README: all listed values are machine-learned estimates of what the stated method would give and should not be cited as calculations or measurements. Some random noise has been added.

The ML-hybrid DFT (HSE06) data give the binding energy E_b (neutral pair from neutral constituents, positive = bound) for a pair made of As on the Hf site and an interstitial Ti atom in o-HfO2 (Pca21) as about 4.2 eV.
Method: ML-hybrid DFT (HSE06); property: binding energy (drop in energy from two distant neutral defects to one neutral pair); structure: the 1NN complex of a single O adatom with the Nb adatom in molybdenum ditelluride monolayer; value: about 1.4 eV.
With ML-hybrid DFT (HSE06), the binding energy (positive if they attract) (between neutral defects) for S on As's site next to interstitial B in cubic BAs (F-43m) is 1.6 eV.
Question: For the Nb_Si–Au_i center in HfSiO4 (hafnium orthosilicate) (I41/amd, no. 141), what is the binding energy of the complex for neutral defects (positive if bound) in ML-hybrid DFT (HSE06)? Answer: 3.7 eV.
With exchange and correlation described by ML-hybrid DFT (HSE06), the complex binding energy for neutral defects (> 0 is attractive) for substitutional carbon on the oxygen site complexed with an oxygen vacancy (C_O–V_O) in tetragonal SrTiO3 is 3.05 eV.
Based on ML-hybrid DFT (HSE06), the binding energy of the complex (positive = bound) for neutral pair from neutral constituents for the C$_{\mathrm{Mo}}$–Cr$_{\mathrm{i}}$ complex in 2H-MoS$_{2}$ (P6$_{3}$/mmc, #194) is estimated at 4.1 eV.
For the W–Li complex (W_i–Li_i) in zinc telluride (ZnTe), the pair binding energy for neutral pair from neutral constituents (energy cost of separating the pair) expected from ML-hybrid DFT (HSE06) is 0.4 eV.
Applied to W on Al's site next to interstitial B in theta-Al2O3 (C2/m), ML-hybrid DFT (HSE06) gives the association energy for neutral pair from neutral constituents (positive if bound) as about 2.41 eV.
The ML-hybrid DFT (HSE06) number for the complex binding energy (neutral defects, positive = bound) of a pair made of a bismuth atom occupying a zirconium lattice site and hafnium in an interstitial position (Bi_Zr–Hf_i) in monoclinic zirconium(IV) oxide (P2_1/c, monoclinic) is 2.93 eV.
With ML-hybrid DFT (HSE06), the binding energy of the complex for neutral defects (positive = bound) for a pair made of a Sc interstitial and W on the Zr site in HZO (HfZrO4) (Pc, an ordered alloy) is 3.6 eV.
